Estimates, from a fitted model

Table. ML-estimated band gap [eV].
Na0.05Tl0.95InTe2: 0.77
Cs4GeP4Se11.99S0.01: 2.01
Ce5P2Se9Cl3: 1.82
Mg(BS2)2: 3.74
K3Ce0.7Tb0.3P2S8: 2.58
Cu2SnSe1.44S1.56: 0.95
CsAlS2: 4.70
Cu2.1Zn1.02Ge0.77Si0.06As0.14Se4: 1.42
Be0.21Zn0.79O: 3.91
ZnS0.97O0.03: 3.48
SmZnPS: 1.76
Ba2Y0.2La0.8TaO6: 4.54
Al2In2Hg2PbSe10: 1.82
Na4NCl: 1.92
Cs1.84Li0.16SO4: 7.13
NaVCu0.97Mn0.03O4: 1.92
Cs0.6Rb1.4TeI6: 1.45
BaY2Se4O12: 4.65
V8FePb3O16: 1.02
Al4In2O9: 4.99
Ga0.2Al0.8O2: 6.08
H18C28S2O2 (space group P21/c, No. 14): 1.90
Ba3BTa3O12: 4.10
NbAgS2O7: 3.01
AgSnHgAuS4: 1.07
Li3MoBrO4: 4.32
WSe0.5S2.5: 1.45
CsPbI1.4Br1.6: 2.14
As3Ge3Sn: 0.70
Li2Ni0.4Mg0.6W2O8: 3.39
C2F4H2NSb: 4.00
Ga2O2.68Cl0.32: 4.73